Approximate values: calculated results with some random noise added.

The entry for S replacing Ge or Si at the interface between Si0.5Ge0.5 and the Si(001) substrate (0.84×10¹⁴ per cm²) (remark: the alloy is an ordered stand-in) records the approximate r2SCAN impurity energy at the interface relative to the Si interior as about -0.03 eV.
For a tetragonal CdGeAs2 (110)/tetragonal K2PtCl4 (001) junction, the conduction band lineup (CdGeAs2 measured from K2PtCl4) expected from approximate r2SCAN+rVV10 with HSE06 band edges is -2.8 eV.
The approximate r2SCAN data give the solute-vacancy binding energy (positive = attractive) for diffusion of copper-site aluminum via copper vacancies in fcc copper (No. 225) as about 0.12 eV.
The approximate HSE06 prediction for the metastable Ec − ε(2+/3+) of nitrogen at the oxygen position in wurtzite zinc oxide (No. 186) (remark: the host may rearrange around N_O(+3)) is about 1.45 eV.
The approximate HSE06 result for the binding energy of the complex (positive means attraction) for (Hf_Al-V_O)^+ from Hf_Al^+ + V_O^0 of a hafnium–vacancy defect pair (Hf_Al–V_O) in alpha-alumina (No. 167) is about 0.9 eV.
